Estimated by a model fitted to DFT

| compound | theory | remark | separation work [J/m^2] |
|---|---|---|---|
| P63/mmc Ti3SiC2(0001) on P6/mmm AlB2(10-11) | ML-r2SCAN+rVV10 | - | 4.26 |
| cubic Pd13Te3(111) on an ε-Ni3N(0001) substrate | ML-r2SCAN+rVV10 | - | 3.38 |
| orthorhombic Ti3B4(001) on a Chevrel-phase Mo3Te4(11-20) substrate | ML-r2SCAN+rVV10 | - | 2.04 |
| fluorite-type PtIn2(111) on a monoclinic Ga4GeO8(20-1) substrate | ML-r2SCAN+rVV10 | this method failed a lab check: work of separation | 0.7 |
| tetragonal Ta2Si(211) on a face-centered cubic Pt(110) substrate | ML-r2SCAN+rVV10 | - | 5.38 |
| hexagonal Mg(0001) on a hexagonal Ti2InN(0001) substrate | ML-r2SCAN+rVV10 | - | 3.14 |
| γ-Ni(111) on a monoclinic Ag2SiS3(001) substrate | ML-r2SCAN+rVV10 | this method failed a lab check: work of separation | 1.33 |
| W5Si3-type V5Si3(110) on a tetragonal Mo5Si3(110) substrate | ML-r2SCAN+rVV10 | - | 5.91 |